These calculated values have been blurred a little, so none is exact.

Applied to a Σ3(111) grain boundary in W with its roomy atom taken out and its tight atom taken out, approximate r²SCAN gives the mean segregation energy ΔE_seg per point defect as -3.87 eV.
If approximate r2SCAN (Ansatz, on a learned potential's structure, mesh ang: 32) is used for a Σ5(310) grain boundary in Mo with S for its roomy atom, in a 2-fold cell, the resulting mean segregation energy ΔE_seg per point defect is about -1.91 eV.
The short answer is that the approximate r²SCAN mean segregation energy ΔE_seg per point defect for a Σ27(115) grain boundary in Cu with O in hole 1 is about -0.73 eV.
Based on approximate r2SCAN (Ansatz, on a learned potential's structure, coarse mesh), the mean segregation energy ΔE_seg per point defect for the Σ13(134) Ir grain boundary co-doped with C in interstitial position 3, F on the open Ir site and N on the tight Ir site is estimated at -0.81 eV.
The approximate r2SCAN (VASP, on a learned potential's structure, coarse mesh) functional places the mean segregation energy ΔE_seg per point defect for the Σ7(123) GB of Rh doped interstitially with H at position 1 and S at position 3 and substitutionally with H at the spacious site and P at the tight site at -0.77 eV.
The approximate r2SCAN (Ansatz, on a learned potential's structure, grain ang: 14, mesh ang: 45, relaxed ang: 9) prediction for the mean segregation energy ΔE_seg per point defect of the C-doped Cu Σ5(210) grain boundary (interstitial site 2, 2× cell) is about -0.6 eV.
The approximate r2SCAN (Ansatz, relaxing) prediction for the mean segregation energy ΔE_seg per point defect of a Σ3(111) iridium grain boundary with hydrogen segregated to interstitial site 1 is -0.22 eV.
The mean segregation energy ΔE_seg per point defect that approximate r2SCAN (VASP, on a learned potential's structure, coarse mesh) assigns to a (20-21) grain boundary in Ru with S in hole 1 and O for its roomy atom is -1.49 eV.
Q: What is the approximate LDA (VASP, on a learned potential's structure) mean segregation energy ΔE_seg per point defect for the Cu Σ5(310) GB with two O interstitials (sites 1 and 2) and one C interstitial (site 3)? A: about -0.80 eV.
Density functional theory with approximate r2SCAN (VASP, on a learned potential's structure, cutoff ev: 450, mesh ang: 32, semicore: True) puts the mean segregation energy ΔE_seg per point defect for a Σ13(134) GB in Mo with O_i (site 3) + C_Mo (roomy site) + vacancy (tight site) at -1.01 eV.
The approximate HSE06 (Ansatz, on a learned potential's structure, coarse mesh) value of the mean segregation energy ΔE_seg per point defect for the Σ13(510) boundary of Mo with C segregated to the compact substitutional site is about -1.60 eV.
[approximate HSE06 (Ansatz, on a learned potential's structure, mesh ang: 24)] The mean segregation energy ΔE_seg per point defect for a Σ11(113) grain boundary in Ir with Si for its tight atom is 0.1 eV.
For a Σ9(114) W grain boundary with O segregated to interstitial position 1 in a supercell of 2 GB unit cells, we find the approximate r2SCAN (Ansatz, on a learned potential's structure, mesh ang: 32) mean segregation energy ΔE_seg per point defect to be about -2.50 eV.
The approximate r2SCAN (Ansatz, on a learned potential's structure, mesh ang: 32) number for the mean segregation energy ΔE_seg per point defect of a (112̄3) GB in Ru (configuration 2) with the two Ru atoms at the expanded and compressed sites removed is about -1.8 eV.
